Estimates, from a fitted model

Columns: ML-estimated band-gap energy [electron volts]; ML-estimated static permittivity; ML-estimated compression modulus [GPa]; ML-estimated highest optical mode frequency [cm^-1]
NiGe0.96Si0.04O3 3.9 9.7 189 822
CaO₆Y₂ 4.9 11.3 124 825
cesium lead tin iodide (CsPb₀.₉Sn₀.₁I₃) 1.6 22.0 12.7 115
Li2ZnPdS4 1.5 10.5 55 423
KNb₃Sb₄O₁₂ 2.9 36.8 53 854
Na₃Ca₂Se₅O₁₈ 4.7 8.0 46.4 934
GaAs₀.₈₂Sb₀.₁₈ 1.0 13.9 70 265
Ga0.68In0.32As0.19P0.81 2.0 12.1 78 369
Ca2TmTaO6 4.7 24.5 153 795
Cu₂CdGe₀.₈Sn₀.₂S₄ 1.9 10.1 75 390
mercury phosphide (Hg₆P₇) 0.8 19.6 43.8 389
cesium bismuth telluride (CsBiTe₂) 0.54 32.6 26.2 124
Li₂S₄SiZn 4.0 7.4 51 547
GaAsSeS₃ 2.4 9.3 23.8 416
Al₃S₃I 2.7 8.4 25.9 548
LiBr₀.₉₄Cl₀.₀₆ 7.3 13.1 26.9 192
Tb₄Zr(SeO)₄ 1.2 22.5 96 534
manganese tin telluride (MnSn₂Te₄) 0.37 60 30.7 164
strontium yttrium niobium sulfide (Sr₂YNbS₆) 1.5 27.1 67 410
CdInGaSe2S2 2.6 9.6 39.3 334
sodium aluminum nickel oxide (Na₄AlNi₃O₈) 1.1 11.0 120 642
zinc gallium silver oxide (Zn₃GaAgO₅) [P1] 2.6 9.3 128 677
barium cadmium telluride (Ba₀.₉₆₅Cd₀.₀₃₅Te) 3.2 11.2 32.7 106
LiCdAsS₃ 2.5 12.7 34.6 418
Co2Se3 0.32 19.3 91 276
GeS0.06Se1.94O6 5.2 7.5 36.7 904
yttrium strontium oxide (Y₄Sr₃O₉) 5.6 18.7 114 660
CeAs₁.₂Al₁.₈S₆ 2.2 12.4 36.7 485
cobalt platinum oxide (CoPt₃O₆) 1.0 12.4 231 700
Cs2SnBr0.04Cl5.96 [Fm-3m] 4.6 6.0 9.9 314
copper barium molybdenum oxide (Cu₁.₅Ba₀.₅MoO₄) 2.1 9.4 56 888
bismuth copper strontium telluride (Bi₆Cu₂Sr₄Te₁₅) 0.46 44.6 35.9 154